Li2Ba2GeSbS2 [P-4m2], (001) surface by ML-r²SCAN -> surface energy 0.45 J/m2
tetragonal Ag2NdCaO4 [P4/mmm], (1 0 2) slab by ML-r²SCAN -> surface energy 0.68 J/m2
orthorhombic Al3GeTe20 [I2_12_12_1], (0 1 2) slab by ML-r2SCAN+rVV10 -> surface energy 0.23 J/m2
tetragonal RhNiW2 [P4/n], (1 1 0) slab by ML-r²SCAN -> surface energy 2.97 J/m2
tetragonal Ba4Sb2O [I4/mmm], (1 1 0) slab by ML-r2SCAN+rVV10 -> surface energy 0.57 J/m2
hexagonal Pt5Cu3Zn3 [P6_3/mmc], (10-10) slab by ML-GGA-PBEsol -> surface energy 1.64 J/m2
rhombohedral Al2Sr4Si2O11 [R-3c], (01-12) slab by ML-r²SCAN -> surface energy 1.15 J/m2
monoclinic MoNiBa2O6 [C2/m], (1 1 0) slab by ML-r²SCAN -> surface energy 0.96 J/m2
tetragonal In2ZrMg [P4/mmm], (1 0 3) slab by ML-r²SCAN -> surface energy 1.17 J/m2
cubic OsCo7 [Im-3m], (4 1 1) slab by ML-r²SCAN -> surface energy 2.68 J/m2
orthorhombic MnHfSe3 [Pnma], (0 0 1) slab by ML-r2SCAN+rVV10 -> surface energy 0.42 J/m2
orthorhombic PdY [Immm], (1 1 4) slab by ML-r²SCAN -> surface energy 1.17 J/m2